Machine-learning estimates, not calculations

- I4/mmm ZrAl3(001) on F-43m GaAs(100): ML-predicted r2SCAN+rVV10 (remark: this method failed a lab check: work of separation) W_sep 1.94 J/m2
- Ti5Si3 (10-10)/Nb5Ge3 (110) stack: ML-predicted r2SCAN+rVV10 W_sep 4.28 J/m2
- Fm-3m Ir(111) on F-43m SiC(111)A: ML-predicted r2SCAN+rVV10 (remark: this method failed a lab check: work of separation) W_sep 5.07 J/m2
- LaPd3 (111)/Ti3SiC2 (0001) stack: ML-predicted r2SCAN+rVV10 W_sep 3.8 J/m2
- Co2MnGe (111)/La2O2S (0001) stack: ML-predicted r2SCAN+rVV10 (remark: this method failed a lab check: work of separation) W_sep 2.34 J/m2
- V2GaC (0001)/Cu3Au (100) stack: ML-predicted r2SCAN+rVV10 W_sep 4.4 J/m2
- Mo3B2 (100)/Cu2CdSnTe4 (001) stack: ML-predicted r2SCAN+rVV10 (remark: this method failed a lab check: work of separation) W_sep 2.52 J/m2
- Ag (111)/ZnO (11-20) stack: ML-predicted r2SCAN+rVV10 (remark: this method failed a lab check: work of separation) W_sep 1.12 J/m2